Rough figures, taken from calculations and perturbed at random.

For In for Si in plane 4 (site 4, with 4 Si as neighbours) at a contact of amorphous Mo0.33Si0.67 on Si, sample 4, the approximate r2SCAN (VASP, relaxed, spin orbit: False) shift of the electron barrier is 0.28 eV.
For Mg on B's site next to Si on B's site in h-BN (P63/mmc), the binding energy (positive if they attract) (between neutral defects) at the approximate DFT-HSE06 level of theory is 3.5 eV.
In approximate dielectric-dependent hybrid with spin–orbit coupling, the electron barrier from the first layer into the second associated with the junction between Ba<sub>x</sub>Sr<sub>1−x</sub>TiO<sub>3</sub> (x = 0.5) and PbZr<sub>x</sub>Hf<sub>1−x</sub>O<sub>3</sub> (x = 0.25) on a (001) PrScO<sub>3</sub> substrate (remark: this method failed a lab check: barrier for electrons) is about 0.0 eV.
Within the approximate DFT-r2SCAN approximation, the upper bound on the migration barrier (in all three dimensions) for diffusion of Ti-site Co via Ti vacancies in orthorhombic TiSi<sub>2</sub> (Fddd, No. 70, C54) (remark: The search reached its limit of time before it had tried every likely hop, so a lower path is likelier than usual) takes the value 4.18 eV.
Approximate DFT-HSE06 | the Mg–O complex (Mg<sub>Si</sub>–O<sub>i</sub>) in beta-Si<sub>3</sub>N<sub>4</sub> (remark: the host may rearrange around Mg_Si–O_i(-4); Mg_Si–O_i(-4) may not be converged; Mg_Si–O_i can rearrange into a lower defect) | metastable transition level below conduction band (-3/-4) | about 2.13 eV
This section concerns tin replacing germanium or silicon at the interface between the Ge layer and the Si<sub>0.25</sub>Ge<sub>0.75</sub>(001) substrate (1.59 × 10¹⁴ atoms per square centimeter) (remark: the alloy is an ordered stand-in), whose energy relative to the main interface site (in place of Ge, in the interior of Ge) in approximate DFT-r2SCAN is 0.03 eV.
Property: hole barrier from the lower sheet into the upper; system: monolayer MoSeS stacked on monolayer BiOBr (remark: this method failed a lab check: barrier for holes); approximate r2SCAN+rVV10 with HSE06 band edges value: about -1.93 eV.
The approximate r2SCAN with HSE06 band edges prediction for the electron barrier of a Ca<sub>5</sub>Si<sub>3</sub>/Si(001) stack, with interfacial Sc (remark: this method failed its lab check) is about 0.06 eV.
For substitutional P on Si site 3 (3 Ti, 1 Ge and 2 Si neighbors) in the amorphous Ti<sub>0.50</sub>(Si,Ge)0.50 contact layer on Si<sub>0.5</sub>Ge<sub>0.5</sub> (sample 17), the shift of the electron barrier expected from approximate HSE06 with spin–orbit coupling is about -0.1 eV.
Note that the approximate dielectric-dependent hybrid with spin–orbit coupling electron barrier from the first layer into the second for the junction between β-Al<sub>0.25</sub>In<sub>0.25</sub>Ga<sub>1.5</sub>O<sub>3</sub> and β-(Al<sub>x</sub>Ga<sub>1−x</sub>)<sub>2</sub>O<sub>3</sub> (x = 0.125) on a (001) β-Al<sub>0.25</sub>In<sub>0.25</sub>Ga<sub>1.5</sub>O<sub>3</sub> substrate is about -0.02 eV.
Going by approximate DFT-HSE06, the binding energy (positive if they attract) (between neutral defects) for the C–H complex (C<sub>N</sub>–H<sub>i</sub>) in h-BN should be 3.86 eV.
System: the C–La complex (C<sub>O</sub>–La<sub>Al</sub>) in alpha-Al<sub>2</sub>O<sub>3</sub> (remark: C_O–La_Al(-2) has rearranged away from the named sites); functional: approximate DFT-HSE06; transition level above valence band (-1/-2): about 4.83 eV.
What does approximate r2SCAN with HSE06 band edges give for the hole barrier of CaGe on SiGe(001)? about 0.61 eV.
With exchange and correlation described by approximate DFT-r2SCAN, the migration barrier (in all three dimensions) for Sn<sub>i</sub> migration in cubic CdTe (F-43m, No. 216, zinc-blende, charge state +2) is about 0.98 eV.
Applied to O replacing As or P at the interface of In<sub>0.5</sub>Ga<sub>0.5</sub>As grown on InP(001) (0.72 × 10¹⁴ atoms per square centimeter), approximate DFT-r2SCAN gives the segregation energy (from the interior of InP) as -0.1 eV.
For a system consisting of amorphous Al<sub>0.6</sub>Sc<sub>0.4</sub>O<sub>1.5</sub>/InGaAs<sub>2</sub> (remark: a learned potential made the glass; this method failed its lab check), the approximate r2SCAN with hybrid band edges electron barrier is 2.6 eV.
The binding energy (positive if they attract) (between neutral defects) for As on Si's site next to C on O's site in α-quartz SiO2 (P3221) (remark: As_Si–C_O can rearrange into a lower defect), according to approximate DFT-HSE06, is about 3.53 eV.
